Predictions of a model fitted to DFT:

Zr6Mn4Sb2PtPb2 (space group P-62m, No. 189) was studied in ML-r²SCAN, where its phonon-limited resistivity at 300 K equals 91 μΩ cm.

YCr2Cu4 (100) (space group Immm, No. 71) was studied in ML-RPBE, where its adsorption energy of N by RPBE equals -1.0 eV.